At the ML-hybrid DFT (HSE06) level, In at the Cs position (In_Cs) in Cs2YCuP2 (P-4m2, No. 115) (remark: further charges may be stable) shows a (+1/0) donor level above the valence band of 0.53 eV.

According to ML-HSEsol, Mg8Sn7GaS16 (I-4, No. 82) has an estimated electronic band gap of 0.14 eV.

According to ML-hybrid DFT (HSE06), the K2MoCCl5 (011) surface (Pnma, No. 62) (from the bulk band edges) has a VBM depth below vacuum of 6.25 eV.

According to ML-r²SCAN, from the Fermi surface, Y3NiRh2 (P-3m1, No. 164) has a ⟨ωp⟩ of 4.82 eV.

At the ML-r²SCAN+rVV10 level, Ga4Te2PtS12 (P-3c1) shows a me* of 0.77 m_0.

According to ML-DFT (r2SCAN), Li2MgHfO4 (P2/c, No. 13) (remark: without LO-TO splitting) has a top zone-centre optical mode of 699 1/cm.

At the ML model of a dielectric-dependent hybrid + spin-orbit coupling level, AgTaO3/PbTiO3 on KNbO3(001) (remark: this method failed a lab check) shows a valence band offset Ev(AgTaO3) − Ev(PbTiO3) of -0.54 eV.

At the ML-DFT (r2SCAN) level, CdMnHf2O7 (Cmcm) shows a static relative permittivity of 29.5.